Estimates for ideal, clean interfaces

Within ML-estimated r²SCAN+rVV10, TbAs(100) on Sr(10-11) is found to have a work of interfacial separation of 1.31 J/m2.
Pm-3m ScRh3(110) on R-3m SnSb2Te4(0001) was studied in ML-estimated r²SCAN+rVV10 (remark: this method failed a lab check: work of separation), where its work of interfacial separation equals 2.62 J/m2.
Cs(111) on LiPd(0001) was studied in ML-estimated r²SCAN+rVV10, where its work of interfacial separation equals 1.43 J/m2.
NbGe2(10-10) on ZnCN2(110) was studied in ML-estimated r²SCAN+rVV10 (remark: this method failed a lab check: work of separation), where its work of interfacial separation equals 1.13 J/m2.
Within ML-estimated r²SCAN+rVV10, Pm-3m SmRh(100) on R-3m Ba2NF(10-14) (remark: this method failed a lab check: work of separation) is found to have a work of interfacial separation of 1.66 J/m2.
Within ML-estimated r²SCAN+rVV10, BaMoO4(001) on AgIn5Se8(001) is found to have a work of interfacial separation of 0.4 J/m2.
K(111) on Cu2CdSiS4(010) was studied in ML-estimated r²SCAN+rVV10 (remark: this method failed a lab check: work of separation), where its work of interfacial separation equals 0.66 J/m2.
RbDyO2(10-14) on TiO2(101) (I4_1/amd) was studied in ML-estimated r²SCAN+rVV10, where its work of interfacial separation equals 1.09 J/m2.
Within ML-estimated r²SCAN+rVV10, YH2(111) on Mo(111) is found to have a work of interfacial separation of 2.28 J/m2.
Within ML-estimated r²SCAN+rVV10, WC(11-20) on Nb5Si3(110) is found to have a work of interfacial separation of 4.38 J/m2.
I4/mcm Cr5B3(001) on Pm-3m TbHg(110) was studied in ML-estimated r²SCAN+rVV10, where its work of interfacial separation equals 3.64 J/m2.
P2/c InTaO4(010) on C2/m MgV2O6(001) was studied in ML-estimated r²SCAN+rVV10, where its work of interfacial separation equals 1.05 J/m2.
Within ML-estimated r²SCAN+rVV10, ZnAl2O4(100) on CoCr2O4(100) is found to have a work of interfacial separation of 5.45 J/m2.
V3Sn(110) on Ag(100) was studied in ML-estimated r²SCAN+rVV10, where its work of interfacial separation equals 2.78 J/m2.
CuAu(101) deposited on ScN(001) was studied in ML-estimated r²SCAN+rVV10 (remark: this method failed its lab check), where its work of separation (WoS) equals 1.28 J/m2.
Within ML-estimated r²SCAN+rVV10, ZrRu(110) on Nb3B4(101) is found to have a work of interfacial separation of 5.25 J/m2.
Within ML-estimated r²SCAN+rVV10, CoGe(100) on Y2C(0001) is found to have a work of interfacial separation of 2.92 J/m2.
K(100) on Nb5Te4(110) was studied in ML-estimated r²SCAN+rVV10, where its work of interfacial separation equals 0.53 J/m2.
cubic C(100) on orthorhombic BiVO4(010) was studied in ML-estimated r²SCAN+rVV10, where its work of interfacial separation equals 2.05 J/m2.
Within ML-estimated r²SCAN+rVV10, HoAs(100) on InP(100) (remark: this method failed a lab check: work of separation) is found to have a work of interfacial separation of 1.25 J/m2.
Within ML-estimated r²SCAN+rVV10, Pnma Nb2C(100) on R-3m B6P(0001) (remark: this method failed a lab check: work of separation) is found to have a work of interfacial separation of 4.11 J/m2.
Within ML-estimated r²SCAN+rVV10, Pa(101) on Zr(0001) is found to have a work of interfacial separation of 3.43 J/m2.
TiS2(0001) on InSiTe3(0001) was studied in ML-estimated r²SCAN+rVV10, where its work of interfacial separation equals 0.3 J/m2.
ZrOS(110) on Ca3SnO(110) was studied in ML-estimated r²SCAN+rVV10, where its work of interfacial separation equals 1.17 J/m2.